Estimated by a model fitted to DFT

zinc-blende GaAs, one Cu atom in place of a host Ga atom and Y at a site normally held by Ga side by side by ML-estimated HSE06 -> binding energy of the pair in charge state 0 0.14 eV
4H-SiC, single Na interstitial immediately neighbouring the C-on-Si substitution by ML-HSE06 -> neutral complex dissociation energy 0.41 eV
wurtzite GaN, nearest-neighbor pair of interstitial Ga and Ge on the Ga site by ML-HSE06 -> complex binding energy for total charge +4 -1.53 eV
monoclinic ZrO2, nearest-neighbour configuration of a single Na atom replacing Zr and a vacancy left by a missing O atom by ML-estimated HSE06 -> equilibrium binding energy at the conduction band's bottom -0.01 eV